These calculated values have been blurred a little, so none is exact

approximate HSE06 run on HfO2 (hafnium dioxide) (Pca2_1, orthorhombic), fluorine dopant on an oxygen site complexed with a native oxygen interstitial (F_{O}–O_{i}) (remark: the host may rearrange around F_O–O_i(+1); F_O–O_i(-1) has rearranged away from the named sites) finished: (1+/1−) CTL above the VBM = 2.83 eV
approximate HSE06 run on HfZrO4 (Pc), Si on Hf's site next to interstitial O, an ordered alloy (remark: some electrons of Si_Hf–O_i(-4) may be the host's own; Si_Hf–O_i(-4) may not be converged) finished: (2−/4−) CTL above the VBM = 5.81 eV
approximate HSE06 run on bixbyite yttrium(III) oxide, aluminum dopant on an yttrium site complexed with a fluorine dopant on an oxygen site (AlY–FO) finished: (1+/0) CTL above the VBM = 5.53 eV
approximate HSE06 run on corundum (aluminium oxide), calcium dopant on an aluminum site complexed with a titanium dopant on an aluminum site (CaAl–TiAl) finished: (1−/2−) CTL above the VBM = 6.26 eV